Surrogate-model predictions

- 4H-SiC in P63mc, complex of substitutional Mg on the C sublattice and Sc at a C site: surrogate HSE06 energy gain upon Mg_C(-1) + Sc_C(0) → Mg_C–Sc_C(-1) 1.45 eV
- CdTe, S in interstitial configuration [+2], zinc-blende: ML-r2SCAN hopping barrier for long-range diffusion 0.7 eV
- diamond cubic Si, nearest-neighbor pair of a K interstitial and Se substituting for Si: estimated HSE06 binding energy associated with Se_Si(0) + K_i(+1) + e⁻ → Se_Si–K_i(0) 0.56 eV
- monoclinic HfO2, Na at a Hf site next to Si at a Hf site: ML-HSE06 pair binding energy for a Fermi level at mid-gap 1.05 eV
- ZrO2 in P42/nmc, migration of interstitial C, tetragonal, charge -2: surrogate r2SCAN kinetic barrier to long-range diffusion 1.52 eV
- periclase (MgO), La_Mg substitution next to S replacing an O atom: ML-HSE06 (remark: shallow levels aren't counted) +3/+2 level below the conduction band minimum 6.28 eV
- wurtzite GaN, V_N-Cr_i complex: estimated HSE06 (remark: shallow levels aren't counted) ε(+3/+2) referenced to the valence band edge 0.85 eV
- α-quartz SiO2, nearest-neighbour pair of a single S atom replacing O and a single F atom replacing O: ML-estimated HSE06 binding energy (positive if they attract) (between neutral defects) 0.53 eV
- cubic Y2O3 in Ia-3, Si on Y's site next to interstitial vanadium (V, which isn't a vacancy): surrogate HSE06 binding energy (positive if they attract) (Si_Y(+1) + vanadium_i(+3) → Si_Y–vanadium_i(+4)) 0.59 eV
- 2H-WSe2, nearest-neighbor pair of a Sc_W substitution and barium replacing a tungsten atom: ML-HSE06 (remark: shallow levels aren't counted) transition level above valence band (+1/0) 0.21 eV
- SiGe, ordered as zinc blende (the real alloy is random), extra Fe atom between lattice sites and B occupying one Si site side by side: ML-estimated HSE06 binding energy for B_Si(-1) + Fe_i(0) → B_Si–Fe_i(-1) 0.09 eV
- anatase TiO2 in I41/amd, Ti vacancy in the first coordination shell of one Li atom in place of a host Ti atom: ML-HSE06 charge-conserving binding energy for Li_Ti(-1) + v_Ti(0) → Li_Ti–v_Ti(-1) 0.96 eV
- fluorite calcium fluoride, interstitial vanadium complexed with P at the F position: ML-HSE06 hybrid DFT binding energy of the complex (> 0 is attractive) for P(F)′ + vanadiumᵢ• → (P(F)-vanadiumᵢ)× 2.82 eV
- tungstenite (WS2) in P63/mmc, complex of Zn at a W site and a vacancy on the W site: estimated HSE06 Fermi-level-dependent binding energy at the conduction band's bottom -0.82 eV
- β-Si3N4, Sn_i in charge state +4: ML-HSE06 migration energy 0.5 eV
- theta-Al2O3 in C2/m, Ca_Al-Na_Al pair: ML-estimated HSE06 binding energy for all-neutral constituents 1.05 eV
- InGaZnO4 in P2/m, La on the Zn site next to Li on the Zn site, an ordered alloy: ML-estimated HSE06 binding energy evaluated at the conduction band's bottom 0.56 eV
- bixbyite In2O3, interstitial Mo atoms carrying total charge +3: ML-r2SCAN migration energy 1.74 eV
- A-type La2O3, nearest-neighbor pair of a Cu_i interstitial and Li in place of one La atom: ML-estimated HSE06 complex binding energy for total charge -1 1.12 eV
- diamond-cubic Ge in Fd-3m, lithium atom at an interstitial site beside substitutional sulfur on the germanium sublattice: estimated HSE06 complex binding energy, S_Ge(0) + Li_i(+1) → S_Ge–Li_i(+1) 0.61 eV
- SnO2 in P42/mnm, +2 state of Ti on interstitial sites, rutile: ML-estimated r2SCAN hopping barrier for long-range diffusion 1.08 eV
- ZnSe, interstitial S atom [0], zinc-blende: ML-predicted HSE06 migration enthalpy 0.73 eV
- cuprite Cu2O, interstitial Ga atoms carrying total charge +3: ML-r2SCAN migration enthalpy 0.55 eV
- bulk hexagonal BN, Fe_i defect immediately neighbouring the Hf_B substitutional defect: ML-estimated HSE06 (remark: shallow levels aren't counted) CBM-referenced depth of ε(+1/0) 1.97 eV